Surrogate-model predictions

Task: estimate the ML-predicted hybrid DFT (HSE06) result for the P-Cl pair (P_N–Cl_N) in wurtzite AlN in #186.
Answer: binding energy (positive if they attract) (Cl_N(+2) + P_N(+1) → Cl_N–P_N(+3)) -0.74 eV

Task: estimate the surrogate hybrid DFT (HSE06) result for the Cr-Ca pair (Cr_i–Ca_Al) in theta-Al2O3.
Answer: binding energy (positive if they attract) (Fermi level at the valence band's top) 0.75 eV

Task: estimate the estimated hybrid DFT (HSE06) result for the N-H pair (N_i–H_i) in diamond-cubic Ge in #227.
Answer: binding energy (positive if they attract) (between neutral defects) 2.36 eV

Task: estimate the estimated hybrid DFT (HSE06) result for the O-Ge pair (O_i–Ge_C) in diamond (C).
Answer: binding energy (positive if they attract) (Ge_C(0) + O_i(0) → Ge_C–O_i(0)) 0.03 eV

Task: estimate the estimated hybrid DFT (HSE06) result for the Si-As pair (Si_C–As_C) in 4H-SiC.
Answer: binding energy (positive if they attract) (As_C(+1) + Si_C(0) → As_C–Si_C(+1)) -0.07 eV

Task: estimate the surrogate hybrid DFT (HSE06) result for the Ba-Al pair (Ba_Hf–Al_Zr) in ordered Hf0.5Zr0.5O2 in #7 (ordered mixed crystal).
Answer: binding energy (positive if they attract) (between neutral defects) 1.51 eV

Task: estimate the estimated hybrid DFT (HSE06) result for the Sn-Cd pair (Sn_Hf–Cd_Hf) in monoclinic HfO2.
Answer: binding energy (positive if they attract) (Cd_Hf(0) + Sn_Hf(0) → Cd_Hf–Sn_Hf(0)) 0.21 eV

Task: estimate the ML-predicted hybrid DFT (HSE06) result for the Zr-Na pair (Zr_Si–Na_Si) in alpha-quartz SiO2.
Answer: binding energy (positive if they attract) (Na_Si(+1) + Zr_Si(0) → Na_Si–Zr_Si(+1)) 1.21 eV

Q: What does surrogate hybrid DFT (HSE06) give for the Zn-Y pair (Zn_In–Y_In) in ZB InP?
A: The binding energy (positive if they attract) (Y_In(0) + Zn_In(-1) → Y_In–Zn_In(-1)) is 0.02 eV.

Task: estimate the ML-estimated hybrid DFT (HSE06) result for Li on W's site next to S on Se's site in 2H-WSe2 in P63/mmc.
Answer: binding energy (positive if they attract) (Li_W(+1) + S_Se(0) → Li_W–S_Se(+1)) 0.48 eV

Q: What does ML-estimated hybrid DFT (HSE06) give for the O-S pair (O_i–S_N) in alpha-GaN?
A: The binding energy (positive if they attract) (S_N(+1) + O_i(0) → S_N–O_i(+1)) is -0.02 eV.

Task: estimate the ML-hybrid DFT (HSE06) result for the Ge-As pair (Ge_In–As_O) in c-In2O3.
Answer: binding energy (positive if they attract) (As_O(-1) + Ge_In(+1) → As_O–Ge_In(0)) 1.12 eV